formula & symmetry & theory & remark & result \\
\hline
scandium gallium oxide (Sc3GaO6) & R-3 & ML-HSE06, on the structure from r2SCAN & - & optical dielectric constant ε∞ calculated with HSE06 3.88 \\
tetragonal NaGdW2O8 & I-4 & ML-r²SCAN & without LO-TO splitting & highest optical phonon frequency at Γ 929 1/cm \\
(111) intermetallic LaTiCo surface & P4/nmm & ML-r²SCAN & - & surface formation energy 1.19 J m-2 \\
YSbO4 & C2/m & ML-r²SCAN & - & static dielectric constant ε0 11.9 \\
oP10-CrB4(001) deposited on M'-GdTaO4(001) & - & ML-r2SCAN+rVV10 & this method failed a lab check & interface separation energy 1.86 J m-2 \\
Ga26S30Sb3Se41 glass & - & an ML model of a learned potential & - & mass density ρm 3.97 g/cm^3 \\
cesium bismuth selenide (CsBi3Se5) & P21/c & ML-r2SCAN+rVV10 & - & shear modulus G 14.2 GPa \\
amorphous Ge41Si12S47 & - & ML-r2SCAN with HSE06's shift & a learned potential made the glass; this method failed a lab check & predicted Tauc gap energy ET 0.95 eV \\